# Properties predicted by machine learning for known or invented materials (not simulated directly)

Q: What does ML-r2SCAN+rVV10 with HSE06 band edges give for As on Se's site in AgInTeSe [Cc] (remark: further charges may be stable)?
A: The transition level above valence band (0/-1) is 0.32 eV.

Q: What does ML-HSE06+SOC give for the GaP/In0.0625Al0.3125Ga0.625As interface, strained to In0.25Ga0.75As (001) (remark: this method failed a lab check)?
A: The electron barrier from the first layer into the second is 0.17 eV.

Q: What does ML-r2SCAN give for the Y impurity in Al at T = 550 K?
A: The free energy of segregation to grain boundaries is -0.93 eV.

Q: What does ML-r2SCAN+rVV10 give for face-centered cubic Al(100)/half-Heusler ThNiSn(110) (remark: this method failed a lab check)?
A: The work of separation is 2.28 J/m².

Task: estimate the ML-r2SCAN with HSE06's shift result for a-Si0.58P0.23Zr0.19O2.12 (remark: a learned potential made the glass; this method failed a lab check).
Answer: estimated Tauc gap 6.05 eV

Task: estimate the ML-HSE06+SOC result for the GaP/In0.1875Al0.8125As0.1875P0.8125 interface, strained to GaAs (001) (remark: this method failed a lab check).
Answer: electron barrier from the first layer into the second -0.10 eV

Task: estimate the ML-DD-RSH-CAM result for C on P's site in SrCdSi2P4 [I-4] (remark: further charges may be stable).
Answer: transition level above valence band (0/-1) 0.14 eV

Q: What does ML-r2SCAN give for TiNi4Cd(110) surface [F-43m]?
A: The work function is 4.36 eV.

Task: estimate the ML-HSE06 result for GeTeS [P-1].
Answer: estimated band gap 1.19 eV

Task: estimate the ML-HSE06 result for MgAlAsTe [R3m].
Answer: electronic permittivity 6.79

Q: What does ML-r2SCAN+rVV10 with HSE06 band edges give for F-43m GaAs(100) on I41/a CaMoO4(001)?
A: The valence offset (film less substrate) is 4.44 eV.

Task: estimate the ML-r2SCAN result for ZrSr(BO3)2 [R-3].
Answer: electron effective mass 1.89 electron masses